At the ML-r2SCAN+rVV10 with HSE06 band edges level, 1L-Bi2Te3 in contact with Pd(111) (remark: this method failed a lab check) shows an electron barrier of -0.41 eV.
At the ML-r2SCAN+rVV10 with HSE06 band edges level, 1L-h-BN in contact with VSe2 (remark: this method failed a lab check) shows an electron barrier of 3.90 eV.
At the ML-r2SCAN+rVV10 with HSE06 band edges level, 1L-GeS in contact with Al(110) (remark: this method failed a lab check) shows an electron barrier of 0.88 eV.
According to ML-r2SCAN+rVV10 with HSE06 band edges, 1L-GaS in contact with Hf(0001) (remark: this method failed a lab check) has an electron barrier of 1.67 eV.
At the ML-r2SCAN+rVV10 with HSE06 band edges level, 1L-GaSe in contact with NiAl(110) (remark: this method failed a lab check) shows an electron barrier of 1.03 eV.
At the ML-r2SCAN+rVV10 with HSE06 band edges level, 1L-MoSe2 in contact with Ni(110) (remark: this method failed a lab check) shows an electron barrier of 0.78 eV.
According to ML-r2SCAN+rVV10 with HSE06 band edges, 1L-SnS2 in contact with TaSe2 (remark: this method failed a lab check) has an electron barrier of 0.65 eV.
According to ML-r2SCAN+rVV10 with HSE06 band edges, 1L-Bi2Se3 in contact with Os(0001) (remark: this method failed a lab check) has an electron barrier of -0.65 eV.
At the ML-r2SCAN+rVV10 with HSE06 band edges level, monolayer GaTe on TiTe2 (remark: this method failed a lab check) shows an electron barrier of 1.33 eV.
At the ML-r2SCAN+rVV10 with HSE06 band edges level, monolayer ZrNCl on TiN(100) (remark: this method failed a lab check) shows an electron barrier of -0.04 eV.
According to ML-r2SCAN+rVV10 with HSE06 band edges, 1L-ZrNCl in contact with Rh(111) (remark: this method failed a lab check) has an electron barrier of 0.25 eV.
At the ML-r2SCAN+rVV10 with HSE06 band edges level, 1L-WSi2N4 in contact with Pb(111) (remark: this method failed a lab check) shows an electron barrier of 0.64 eV.
According to ML-r2SCAN+rVV10 with HSE06 band edges, monolayer WSe2 on In(101) (remark: this method failed a lab check) has an electron barrier of 0.52 eV.
At the ML-r2SCAN+rVV10 with HSE06 band edges level, monolayer PtSe2 on WSi2(110) (remark: this method failed a lab check) shows an electron barrier of 0.91 eV.
According to ML-r2SCAN+rVV10 with HSE06 band edges, 1L-WSSe (S side down) in contact with HfN(100) (remark: this method failed a lab check) has an electron barrier of 0.37 eV.
At the ML-r2SCAN+rVV10 with HSE06 band edges level, 1L-MoSSe (S side down) in contact with Pb(100) (remark: this method failed a lab check) shows an electron barrier of 0.27 eV.
At the ML-r2SCAN+rVV10 with HSE06 band edges level, 1L-WS2 in contact with Cr(110) (remark: this method failed a lab check) shows an electron barrier of 0.83 eV.
According to ML-r2SCAN+rVV10 with HSE06 band edges, 1L-MoS2 in contact with As(0001) (remark: this method failed a lab check) has an electron barrier of 0.28 eV.
According to ML-r2SCAN+rVV10 with HSE06 band edges, monolayer SnS2 on PdTe2 (remark: this method failed a lab check) has an electron barrier of 0.26 eV.
At the ML-r2SCAN+rVV10 with HSE06 band edges level, monolayer SnSe2 on ZrSiTe (remark: this method failed a lab check) shows an electron barrier of 0.24 eV.
According to ML-r2SCAN+rVV10 with HSE06 band edges, monolayer MoSSe (Se side down) on Pb(110) (remark: this method failed a lab check) has an electron barrier of 0.55 eV.
According to ML-r2SCAN+rVV10 with HSE06 band edges, 1L-SnS in contact with TiTe2 (remark: this method failed a lab check) has an electron barrier of 1.72 eV.
At the ML-r2SCAN+rVV10 with HSE06 band edges level, 1L-MoSSe (S side down) in contact with Mo(100) (remark: this method failed a lab check) shows an electron barrier of 0.71 eV.
According to ML-r2SCAN+rVV10 with HSE06 band edges, 1L-GaS in contact with Ru(0001) (remark: this method failed a lab check) has an electron barrier of 0.82 eV.
At the ML-r2SCAN+rVV10 with HSE06 band edges level, 1L-α-In2Se3 (tetrahedral In down) in contact with Td-WTe2 (remark: this method failed a lab check) shows an electron barrier of 0.74 eV.
At the ML-r2SCAN+rVV10 with HSE06 band edges level, 1L-BiOCl in contact with 1T-TaSe2 (remark: this method failed a lab check) shows an electron barrier of 0.37 eV.
According to ML-r2SCAN+rVV10 with HSE06 band edges, 1L-MoS2 in contact with Y(10-10) (remark: this method failed a lab check) has an electron barrier of 0.64 eV.
At the ML-r2SCAN+rVV10 with HSE06 band edges level, 1L-antimonene in contact with Pd(110) (remark: this method failed a lab check) shows an electron barrier of 1.03 eV.
At the ML-r2SCAN+rVV10 with HSE06 band edges level, 1L-BiOCl in contact with Fe(100) (remark: this method failed a lab check) shows an electron barrier of -0.57 eV.
According to ML-r2SCAN+rVV10 with HSE06 band edges, 1L-MoSi2N4 in contact with ZrN(100) (remark: this method failed a lab check) has an electron barrier of -0.14 eV.
At the ML-r2SCAN+rVV10 with HSE06 band edges level, 1L-BiOCl in contact with Pt(100) (remark: this method failed a lab check) shows an electron barrier of 0.16 eV.
According to ML-r2SCAN+rVV10 with HSE06 band edges, monolayer GaSe on Ir(110) (remark: this method failed a lab check) has an electron barrier of 0.99 eV.